Q: What does ML-r2SCAN+rVV10 give for ZnRb4O3 in P2_1/c?
A: The linear pressure coefficient of Eg is 117 meV/GPa.

Task: estimate the ML-r2SCAN+rVV10 result for ScSi2Bi3Te9 in P2_1/m.
Answer: linear pressure coefficient of Eg -108 meV/GPa